Estimates for ideal, clean interfaces

fcc Cu(110) on top of full-Heusler Co<sub>2</sub>MnAl(110) / ML-estimated r2SCAN+rVV10 / work of interfacial separation 3.35 J/m^2
hexagonal NbN(10-10) on top of fcc Cu(110) / ML-estimated r2SCAN+rVV10 / work of interfacial separation 2.39 J/m^2